compound; symmetry; system; functional; remark; result
Y4ZnIn; P-1, no. 2; (100)-oriented surface; ML-r2SCAN meta-GGA; -; work function 3.17 eV
La3Ti2Cu4BiO14; P1, no. 1; -; ML-HSE06 hybrid DFT; -; predicted band gap 2.69 eV
V3Ru4Ga; Pmmm, no. 47; (110)-oriented surface; ML-r2SCAN meta-GGA; -; work function 4.49 eV
BaGaF5; P2_12_12_1, no. 19; Si replacing Ga; ML-HSE06 hybrid DFT; further charges may be stable; transition level above valence band (+1/0) 7.01 eV
Li2TlAgCl6; R3, no. 146; (10-14)-oriented surface; ML-r2SCAN meta-GGA; -; surface energy 0.22 J/m2
YPdIn5; P4/mmm; neutral In vacancy, In-rich; ML-DFT (PBEsol); -; defect formation energy 0.59 eV
Mg4CdS5; I-4m2, no. 119; F replacing S; ML-HSE06 hybrid DFT; further charges may be stable; transition level above valence band (+1/0) 2.82 eV
Ga0.1875Al0.8125As/ZnTe0.125Se0.875 grown on GaAs(001); -; -; ML-HSE06+SOC; this method failed a lab check; hole barrier from the first layer into the second 0.28 eV